Estimates from a network trained on simulations for real and hypothetical materials.

We ran ML-HSE06 + spin-orbit coupling on the interface of Ge0.0625Si0.9375 with Sn0.03125Si0.96875, pseudomorphic on Si(001) (remark: this method failed a lab check) and found that its conduction band offset of Si0.96875Sn0.03125 with respect to Si0.9375Ge0.0625 is -0.03 eV. We ran ML-HSE06 + spin-orbit coupling on the interface of Ga0.25In0.75As with GaP0.1875As0.8125, pseudomorphic on InP(001) (remark: this method failed a lab check) and found that its valence band offset of In0.75Ga0.25As with respect to GaAs0.8125P0.1875 is -0.06 eV. When an IrSn/6H-SiC (000-1) stack is calculated with ML-r2SCAN with HSE06 band edges (remark: this method failed a lab check), the n-type Schottky barrier is 1.16 eV. When a (100)-oriented SmThGe2 surface (space group Amm2) is calculated with ML-RPBE, the oxygen adsorption energy calculated with the RPBE functional is -2.00 eV. We ran ML-DFT (r2SCAN) on ScTa3Ga2Co4Sb2 (space group I-42d) (remark: without LO-TO splitting) and found that its highest optical phonon frequency at Γ is 314 1/cm. We ran ML-hybrid DFT (HSE06) on a (11-2)-oriented YSc3(LaO3)4 surface (space group P-1) (from the bulk band edges) and found that its ionization energy is 6.76 eV. We ran ML-r2SCAN+rVV10 on the ML α-In2Se3 (octahedral In down)/Bi (01-12) interface and found that its work of adhesion W_adh for rigid separation is 0.38 J/m². We ran ML-DFT (r2SCAN) on CaK2F8 (space group C2/m) (remark: without LO-TO splitting) and found that its highest optical phonon frequency at Γ is 598 1/cm. When a-TiO2–Al2O3–B2O3–SiO2 (76.2 mol% TiO2, 11.3 mol% Al2O3, 7.7 mol% B2O3, 4.8 mol% SiO2) is calculated with ML-r2SCAN+rVV10 (remark: a learned potential made the glass), the E is 115 GPa. We ran ML-hybrid DFT (HSE06) on Ca3(CO3)2 (space group R-3c) and found that its predicted E_gap is 6.18 eV. When amorphous Ti54Nb30Te13Bi3 oxide is calculated with ML-r2SCAN with HSE06's shift (remark: a learned potential made the glass; this method failed a lab check), the predicted Tauc gap is 3.86 eV. We ran ML-r2SCAN with HSE06 band edges on a V_O center in GaTaO4 (space group P2/c) (under the most favorable growth conditions for the defect) (remark: further charges may be stable) and found that its midgap formation energy is 0.32 eV. We ran ML-DFT (r2SCAN) on PtSc on an a-HfO2 substrate (remark: a learned potential made the glass) and found that its work of adhesion Wad for rigid separation is 3.13 J/m². We ran an ML model of an optimally tuned hybrid with spin-orbit coupling on MgCd7O8 (space group P3m1) and found that its predicted E_gap is 1.72 eV. We ran ML-r2SCAN+rVV10 on the (110) surface of (SeF3)(BF4) (space group I23) and found that its ionization energy is 9.58 eV. When Amm2 La4O4Se3(010) on I-42d AgAlTe2(110) is calculated with ML-r2SCAN+rVV10 with HSE06 band edges, the valence band offset of La4O4Se3 with respect to AgAlTe2 is -0.68 eV.